- CaAu5Zn2 (Immm): ML-r²SCAN absorption cross section per unit volume of a small sphere in water from 700 to 1350 nm 3.17 μm²/μm³
- Cu2GeSe2S (Cmc2_1): ML-r²SCAN predicted band-gap deformation potential dE_g/d ln V -3.14 eV
- CsSO3Br (P-3m1): ML-r2SCAN shifted to the HSE06 gap E_onset (direct absorption, α = 1/μm) 5.79 eV
- ordered YAgTe0.5Se1.5 (P-1): ML-r2SCAN+rVV10 pressure derivative of the band gap -20 meV/GPa